{"compound": "trigonal AlF3", "space_group": "P-3c1", "system": "(0001) slab, from the bulk band edges", "method": "ML-HSE06", "ionization potential (IP) [eV]": 12.06}
{"compound": "monoclinic Y2GaCrO6", "space_group": "P21/c", "system": "(10-1) slab, from the bulk band edges", "method": "ML-r²SCAN+U", "ionization potential (IP) [eV]": 5.59}
{"compound": "monoclinic Li4Ca2BaSi2N6", "space_group": "C2/m", "system": "(001) slab, from the bulk band edges", "method": "ML-HSE06", "ionization potential (IP) [eV]": 2.42}
{"compound": "orthorhombic Sr2In5N5", "space_group": "Pnma", "system": "(001) slab, from the bulk band edges", "method": "ML-r²SCAN+rVV10", "ionization potential (IP) [eV]": 3.95}
{"compound": "Rb2Mo3O10", "space_group": "C2/c", "system": "(010) surface, from the bulk band edges", "method": "ML-HSE06", "ionization potential (IP) [eV]": 7.93}
{"compound": "NaAsTeO5", "space_group": "P-1", "system": "(100) surface, from the bulk band edges", "method": "ML-HSE06", "ionization potential (IP) [eV]": 6.80}
{"compound": "Ga2YAsSe3", "space_group": "Cm", "system": "(010) surface, from the bulk band edges", "method": "ML-r²SCAN+rVV10", "ionization potential (IP) [eV]": 5.17}
{"compound": "tetragonal ordered BeTe0.75S0.25", "space_group": "P-4m2", "system": "(114) slab, from the bulk band edges", "method": "ML-r2SCAN", "ionization potential (IP) [eV]": 5.49}
{"compound": "orthorhombic Au2RuO5", "space_group": "Pnnm", "system": "(101) slab, from the bulk band edges", "method": "ML-HSE06", "ionization potential (IP) [eV]": 6.89}
{"compound": "monoclinic LuY3O9", "space_group": "P21/m", "system": "(001) slab, from the bulk band edges", "method": "ML-HSE06", "ionization potential (IP) [eV]": 6.52}
{"compound": "Zn3CdS4", "space_group": "I-42m", "system": "(001) surface, from the bulk band edges", "method": "ML-HSE06", "ionization potential (IP) [eV]": 6.26}
{"compound": "rhombohedral SrSiF6", "space_group": "R-3m", "system": "(11-20) slab, from the bulk band edges", "method": "ML-HSE06", "ionization potential (IP) [eV]": 10.55}